Approximate values from a learned model (not first-principles results):

At the ML model of a dielectric-dependent hybrid with spin–orbit coupling level, the interface of lead metagermanate with calcium titanate, (001) orientation, at the in-plane lattice constant of NdGaO₃ (remark: this method failed a lab check) shows a hole barrier from the first layer into the second of 0.79 eV.

At the ML model of a dielectric-dependent hybrid with spin–orbit coupling level, β-AlIn0.5Ga0.5O3/β-Al0.75Ga1.25O3 on β-Al0.75In0.25GaO3(010) (remark: this method failed a lab check) shows a hole barrier from the first layer into the second of -0.07 eV.

At the ML model of a dielectric-dependent hybrid with spin–orbit coupling level, the interface of β-AlIn₀.₅Ga₀.₅O₃ with β-In₀.₂₅Ga₁.₇₅O₃, (2̄01) orientation, at the in-plane lattice constant of β-AlGaO₃ (remark: this method failed a lab check) shows a hole barrier from the first layer into the second of 0.10 eV.

At the ML model of a dielectric-dependent hybrid with spin–orbit coupling level, the interface of sodium tantalate with BiAlO₃, (001) orientation, at the in-plane lattice constant of PbZr₀.₂₅Ti₀.₇₅O₃ (remark: this method failed a lab check) shows a hole barrier from the first layer into the second of -0.69 eV.

At the ML model of a dielectric-dependent hybrid with spin–orbit coupling level, β-Al0.75In0.25GaO3/β-Al0.5In0.25Ga1.25O3 on β-Al0.5Ga1.5O3(010) (remark: this method failed a lab check) shows a hole barrier from the first layer into the second of -0.08 eV.

According to an ML model of a dielectric-dependent hybrid with spin–orbit coupling, the interface of potassium tantalate with silver tantalate, (001) orientation, at the in-plane lattice constant of NdScO₃ (remark: this method failed a lab check) has a hole barrier from the first layer into the second of -0.61 eV.

At the ML model of a dielectric-dependent hybrid with spin–orbit coupling level, AgNbO3/Ca0.5Pb0.5Sn0.5Ti0.5O3 on KTa0.25Nb0.75O3(001) (remark: this method failed a lab check) shows a hole barrier from the first layer into the second of -0.31 eV.

At the ML model of a dielectric-dependent hybrid with spin–orbit coupling level, the interface of LaGa₀.₇₅Sc₀.₂₅O₃ with lanthanum yttrium oxide, (001) orientation, at the in-plane lattice constant of NaNbO₃ (remark: this method failed a lab check) shows a hole barrier from the first layer into the second of -0.11 eV.

According to an ML model of a dielectric-dependent hybrid with spin–orbit coupling, β-AlIn0.25Ga0.75O3/β-Al0.5In0.25Ga1.25O3 on β-AlIn0.25Ga0.75O3(001) (remark: this method failed a lab check) has a hole barrier from the first layer into the second of -0.20 eV.

According to an ML model of a dielectric-dependent hybrid with spin–orbit coupling, PbHfO3/CaSnO3 on SrTiO3(001) (remark: this method failed a lab check) has a hole barrier from the first layer into the second of 1.63 eV.

According to an ML model of a dielectric-dependent hybrid with spin–orbit coupling, the interface of β-Al₀.₇₅In₀.₅Ga₀.₇₅O₃ with β-Al₁.₂₅Sc₀.₇₅O₃, (010) orientation, at the in-plane lattice constant of β-Al₀.₇₅Ga₁.₂₅O₃ (remark: this method failed a lab check) has a hole barrier from the first layer into the second of 0.13 eV.

At the ML model of a dielectric-dependent hybrid with spin–orbit coupling level, the interface of La₀.₅Y₀.₅ScO₃ with KTa₀.₅Nb₀.₅O₃, (001) orientation, at the in-plane lattice constant of SrTiO₃ (remark: this method failed a lab check) shows a hole barrier from the first layer into the second of 0.13 eV.

At the ML model of a dielectric-dependent hybrid with spin–orbit coupling level, the interface of β-In₀.₅Ga₁.₅O₃ with β-AlGaO₃, (010) orientation, at the in-plane lattice constant of β-Al₀.₅Ga₁.₅O₃ (remark: this method failed a lab check) shows a hole barrier from the first layer into the second of 0.09 eV.

According to an ML model of a dielectric-dependent hybrid with spin–orbit coupling, the interface of β-Al₁.₂₅Ga₀.₇₅O₃ with β-Al₀.₇₅Ga₁.₂₅O₃, (2̄01) orientation, at the in-plane lattice constant of β-Al₀.₅In₀.₅GaO₃ (remark: this method failed a lab check) has a hole barrier from the first layer into the second of -0.16 eV.

According to an ML model of a dielectric-dependent hybrid with spin–orbit coupling, the interface of SrZr₀.₂₅Ti₀.₇₅O₃ with sodium antimonate, (001) orientation, at the in-plane lattice constant of LaInO₃ (remark: this method failed a lab check) has a hole barrier from the first layer into the second of 0.51 eV.

According to an ML model of a dielectric-dependent hybrid with spin–orbit coupling, the interface of La₀.₅Y₀.₅ScO₃ with KTa₀.₂₅Sb₀.₇₅O₃, (001) orientation, at the in-plane lattice constant of PbHfO₃ (remark: this method failed a lab check) has a hole barrier from the first layer into the second of 0.22 eV.

According to an ML model of a dielectric-dependent hybrid with spin–orbit coupling, the interface of LaGa₀.₇₅Sc₀.₂₅O₃ with strontium stannate, (001) orientation, at the in-plane lattice constant of K₀.₅Ag₀.₅TaO₃ (remark: this method failed a lab check) has a hole barrier from the first layer into the second of 0.72 eV.

According to an ML model of a dielectric-dependent hybrid with spin–orbit coupling, the interface of potassium niobate with silver tantalate, (001) orientation, at the in-plane lattice constant of PrScO₃ (remark: this method failed a lab check) has a hole barrier from the first layer into the second of -0.36 eV.

At the ML model of a dielectric-dependent hybrid with spin–orbit coupling level, the interface of lead titanate with potassium niobate, (001) orientation, at the in-plane lattice constant of KTa₀.₂₅Sb₀.₇₅O₃ (remark: this method failed a lab check) shows a hole barrier from the first layer into the second of 1.04 eV.

At the ML model of a dielectric-dependent hybrid with spin–orbit coupling level, the interface of calcium zirconate with calcium hafnate, (001) orientation, at the in-plane lattice constant of LaScO₃ (remark: this method failed a lab check) shows a hole barrier from the first layer into the second of -0.04 eV.

At the ML model of a dielectric-dependent hybrid with spin–orbit coupling level, the interface of β-Al₀.₇₅In₀.₅Ga₀.₇₅O₃ with β-Al₁.₂₅In₀.₂₅Ga₀.₅O₃, (001) orientation, at the in-plane lattice constant of β-Al₀.₂₅Ga₁.₇₅O₃ (remark: this method failed a lab check) shows a hole barrier from the first layer into the second of 0.36 eV.

At the ML model of a dielectric-dependent hybrid with spin–orbit coupling level, the interface of calcium hafnate with NaTa₀.₂₅Nb₀.₇₅O₃, (001) orientation, at the in-plane lattice constant of KTa₀.₅Sb₀.₅O₃ (remark: this method failed a lab check) shows a hole barrier from the first layer into the second of -0.41 eV.

At the ML model of a dielectric-dependent hybrid with spin–orbit coupling level, the interface of lanthanum scandate with LaAl₀.₂₅Lu₀.₇₅O₃, (001) orientation, at the in-plane lattice constant of KTa₀.₇₅Nb₀.₂₅O₃ (remark: this method failed a lab check) shows a hole barrier from the first layer into the second of -0.49 eV.

At the ML model of a dielectric-dependent hybrid with spin–orbit coupling level, the interface of Ba₀.₅Ca₀.₅Sn₀.₇₅Ti₀.₂₅O₃ with Y₀.₅Bi₀.₅ScO₃, (001) orientation, at the in-plane lattice constant of Ba₀.₅Ca₀.₅Sn₀.₇₅Ti₀.₂₅O₃ (remark: this method failed a lab check) shows a hole barrier from the first layer into the second of -1.47 eV.